Estimates for ideal, clean interfaces

With ML-predicted r²SCAN+rVV10, we obtain for P4/mmm MnIr(110) on Pnma NaMgF3(101) (remark: this method failed a lab check: work of separation) an ideal work of separation (W_sep) of 0.85 J/m^2.
With ML-predicted r²SCAN+rVV10, we obtain for V2C(110) deposited on CaCl2(110) (remark: this method failed a lab check: work of separation) an ideal work of separation (W_sep) of 0.87 J/m^2.